- CsY(SeO4)2 (space group P-3), interstitial Mg, in the growth that favours it most: ML-r2SCAN with HSE06 band edges (remark: further charges may be stable) defect formation enthalpy with the Fermi energy at midgap 1.9 eV